orthorhombic CsAgI<sub>2</sub> [Pcca, no. 54] by ML-HSE06 hybrid DFT → estimated lowest direct bandgap 3.64 eV